Estimates, from a fitted model

# ML-estimated band gap [eV]; ML-estimated highest Γ-point phonon frequency [cm⁻¹]; ML-estimated formation enthalpy [eV/atom]; ML-estimated Debye temperature θ_D [kelvin]; ML-estimated Young's modulus [gigapascals]
InClO = 4.1 600 -1.70 242 56
ZnGeAs1.6P0.4 = 1.4 360 -0.24 334 105
Cs2NaY0.95N0.05I6 (space group P21/c) = 3.6 190 -1.67 116 16.8
Mn2SbBrO4 = 2.6 660 -1.76 328 86
Gd(AgS)3 = 1.8 290 -0.91 198 52
Si0.97Au0.03 = 0.8 510 0.00 512 129
CdGe0.95Sn0.05P2 = 1.7 390 -0.17 336 94
Br6Sn0.08Pb3.92Se = 2.6 160 -0.86 124 24.6
Cs2ZnSn3Te8 = 1.2 220 -0.54 129 23.0
BiAs3(PbO4)3 = 3.3 870 -1.43 263 73
Li3GdAl2O6 = 6.7 820 -3.11 570 145
AlAgCl4 = 4.9 480 -1.46 151 14.0
BeCr2Se4 = 1.2 460 -0.79 306 95
Tl4V2S11 = 1.5 520 -0.49 165 27.2
LaPdNb0.97Mo0.03O6 = 2.0 760 -2.42 382 140
S0.24Bi2O2.76 = 2.6 640 -1.21 207 58
KAl5PbO9 = 4.7 950 -3.00 429 96
Ag0.75Rb0.25YO2 = 3.5 620 -2.62 319 101
K4HgCl6 = 4.3 250 -1.85 165 19.1
Al2Si0.25Ge0.75O5 = 7.4 1000 -3.03 748 242
cubic Mn0.2Cu1.8O (space group Pn-3m, #224) = 2.4 610 -0.72 207 35.6
Ce0.4Cr0.6OSbSe2 = 0.53 480 -1.24 230 71
MgCd3S4 = 3.0 340 -0.99 236 48.4
Zr2In2FeS8 = 1.2 380 -1.21 265 61
LiPSe2 = 1.5 430 -0.63 230 38.1
Sr0.97Ca0.03TiO3 = 3.2 630 -3.47 518 269
Cs2ReBr6 = 2.1 230 -1.27 114 16.5
In0.3Ga0.6As0.4P0.7 = 1.6 370 -0.41 331 103
SbTeBr = 1.4 190 -0.33 148 28.6
CaMnH9 = 2.8 2100 -0.15 527 67
TeCu2Br3 = 1.8 200 -0.44 154 26.7
tetragonal Gd2Ge2PdSe6O (space group P-421m, #113) = 1.5 500 -1.30 218 61